At the ML-r2SCAN with HSE06 band edges level, Co on Ca's site in CaMgSi (Pnma) (remark: further charges may be stable) shows a transition level ε(−1/0) measured from the VBM of 0.06 eV.
According to ML-r2SCAN+rVV10, C12H14O7 (P21) has a hole mass of 12.4 mₑ.
At the ML model of the study of adsorption in HSE06 (starting from r2SCAN+rVV10's structures) level, the (101) surface of SrAg2InS4 (I-42m) shows a HSE06-calculated hydrogen adsorption energy ΔE_H of -0.60 eV.
According to ML-r²SCAN, Co2In4O9 (P-3c1) has a hole mass of 6.1 mₑ.
According to ML-r2SCAN+U and HSE06, La₂Ti₃Fe₂Ru₂O₁₆ (P2₁, no. 4) has a low-frequency dielectric constant of 36.8.
According to ML-r²SCAN, Zn₃Cr₇₀Ga₂Mo₅ (Cmmm, no. 65) has a Drude plasma energy ħΩ_p of 1.72 eV.
At the ML-r²SCAN level, Ti₃O (P-31c, no. 163) (remark: without LO-TO splitting) shows a highest Γ-point phonon frequency of 506 cm⁻¹.
At the ML-r²SCAN level, CdGeB₂Se₆ (P1, no. 1) shows an optical permittivity ε_opt of 7.54.